Machine-learning estimates, not calculations

formula & method & remark & W_sep [J/m²] \\
\hline
FeAs2(001) [Pnnm]/MgMoN2(10-10) [P63/mmc] interface & estimated r²SCAN+rVV10 & - & 2.1 \\
Ni3Se2(10-11) [R32]/TaTe4(100) [P4/mcc] interface & estimated r²SCAN+rVV10 & - & 0.5 \\
ZrPtGe(001) [Pnma]/TaNi2(110) [I4/mmm] interface & estimated r²SCAN+rVV10 & - & 4.1 \\
Cu(110) [Fm-3m]/Hf2Te(001) [C2/m] interface & estimated r²SCAN+rVV10 & - & 1.9 \\
Bi2Te2Se(0001) [R-3m]/AlN(11-20) [P63mc] interface & estimated r²SCAN+rVV10 & - & 0.5 \\
NbRu(101) [P4/mmm]/CsICl2(10-11) [R-3m] interface & estimated r²SCAN+rVV10 & this method failed a lab check: work of separation & 2.3 \\
ScRh3(100) [Pm-3m]/BiInO3(100) [Pna21] interface & estimated r²SCAN+rVV10 & this method failed a lab check: work of separation & 2.4 \\
Nb(110)/RuO2(101) (rutile type) & estimated r²SCAN+rVV10 & this method has passed no lab check, and failed one on pairs that react & 4.8 \\